ML estimates for real and hypothetical materials (not calculations)

With ML-HSE06, we obtain for K₅LaO₆ in C2/m, no. 12 an estimated bandgap of 3.6 eV. With ML-DD-RSH-CAM with spin-orbit coupling, we obtain for Cd2TiO4 in Pnma an estimated bandgap of 5.0 eV. Calculations on GaVO₄ in C2/m, no. 12 with ML-HSE06 yield an estimated bandgap of 3.8 eV. Calculations on Ni₂RhInTe₄ in I4̄, no. 82 with ML-HSE06 yield an estimated bandgap of 0.0 eV. With ML-HSE06, we obtain for Ca₂Al₂S₅ in Pbca, no. 61 an estimated bandgap of 4.3 eV. Calculations on Sr₂BaBi₂ in Cmc2₁, no. 36 with ML-HSE06 yield an estimated bandgap of 1.0 eV. With ML-HSE06, we obtain for Sr3MgAsPN6 in P-1 an estimated bandgap of 3.0 eV. With ML-HSE06, we obtain for K₂RuBr₄Cl₂ in C2/m, no. 12 an estimated bandgap of 1.6 eV. Calculations on Rb₂Al₂TlGaSe₉ in P1̄, no. 2 with ML-HSE06 yield an estimated bandgap of 2.4 eV. With ML-HSE06, we obtain for Cr₁₇FeSi₃₆ in P4/mmm, no. 123 an estimated bandgap of 0.0 eV. Calculations on MnW₁₇Se₃₆ in Amm2, no. 38 with ML-HSE06+D3 yield an estimated bandgap of 0.1 eV. Calculations on CuGaMoO₅ in Pbca, no. 61 with ML-HSEsol yield an estimated bandgap of 2.2 eV.